Estimates from a network trained on simulations for real and hypothetical materials.

1. La4AgC (310) surface (C2/c): ML-DFT-r2SCAN work function 2.7 eV
2. LuFe3Si2 (11-1) surface (C2/m): ML-DFT-r2SCAN work function 3.6 eV